Estimated by a model fitted to DFT

o-hafnium dioxide (No. 29), carbon-on-oxygen substitution neighboring a lutetium-on-hafnium substitution by estimated HSE06 (remark: shallow levels aren't counted) → transition level above valence band (0/-1) 3.34 eV